ML-r2SCAN meta-GGA gives tetragonal VInFeGe3 [P-42m] a total DOS at the Fermi energy calculated with SOC of 0.340 per eV per atom.
ML-r2SCAN meta-GGA predicts that orthorhombic Y5Sn13 [Immm] has a Poisson's ratio ν of 0.272.
ML-r2SCAN meta-GGA gives tetragonal Ag8Ge [I4/mmm] a total DOS at the Fermi energy of 0.273 per eV per atom.
ML-r2SCAN+rVV10 predicts that tetragonal AgPt2SiTe4 [I-42m] has a Young modulus of 54 GPa.